Approximate values from a learned model for materials that may not exist (not calculations):

TmNiSb (110) [F-43m]/alumina (01-12) [R-3c] heterojunction
functional: ML-r2SCAN+rVV10 with HSE06 band edges
remark: 4f levels left out
valence band offset of TmNiSb with respect to Al₂O₃: 4.69 eV

InGaP₂ (112) [P-4m2] [zincblende (110)]/scandium nitride (100) [Fm-3m] heterojunction
functional: ML-r2SCAN+rVV10 with HSE06 band edges
valence band offset of InGaP₂ with respect to ScN: 0.12 eV

R-3m Bi2Se3(0001) on R-3m Sb2Te3(0001), fit 2
functional: ML-r2SCAN+rVV10 with HSE06 band edges
valence band offset of Bi₂Se₃ with respect to Sb₂Te₃: -0.89 eV

indium monoselenide (0001) [R3m]/gallium oxide (01-12) [R-3c] heterojunction
functional: ML-r2SCAN+rVV10 with HSE06 band edges
valence band offset of InSe with respect to Ga₂O₃: 2.15 eV

strontium zinc oxide (001) [Pnma]/SrZrN₂ (10-14) [R-3m] heterojunction, coincidence cell 2
functional: ML-r2SCAN+rVV10 with HSE06 band edges
valence band offset of SrZnO₂ with respect to SrZrN₂: -2.07 eV

R-3m NaYS2(0001) on R-3m Ba3P2O8(01-15)
functional: ML-r2SCAN+rVV10 with HSE06 band edges
valence band offset of NaYS₂ with respect to Ba₃P₂O₈: 2.57 eV

F-43m ZnS(110) on I4/mcm AgAuF4(100)
functional: ML-r2SCAN+rVV10 with HSE06 band edges
valence band offset of ZnS with respect to AgAuF₄: 0.88 eV

aluminum fluoride (10-14) [R-3c]/barium zirconate (110) [Pm-3m] heterojunction
functional: ML-r2SCAN+rVV10 with HSE06 band edges
valence band offset of AlF₃ with respect to BaZrO₃: -3.78 eV

ScPtSb (110) [F-43m]/barium titanate (11-20) [R3m] heterojunction
functional: ML-r2SCAN+rVV10 with HSE06 band edges
valence band offset of ScPtSb with respect to BaTiO₃: 3.62 eV

gallium oxide (0001) [R-3c]/lead telluride (110) [Fm-3m] heterojunction
functional: ML-r2SCAN+rVV10 with HSE06 band edges
valence band offset of Ga₂O₃ with respect to PbTe: -2.97 eV

Pca21 ZrO2(110) on F-43m CdSe(110), fit 2
functional: ML-r2SCAN+rVV10 with HSE06 band edges
valence band offset of ZrO₂ with respect to CdSe: -2.00 eV

gadolinium niobate (22-1) [C2/c]/Ca₄P₂O (101) [I4/mmm] heterojunction
functional: ML-r2SCAN+rVV10 with HSE06 band edges
remark: 4f levels left out
valence band offset of GdNbO₄ with respect to Ca₄P₂O: -3.66 eV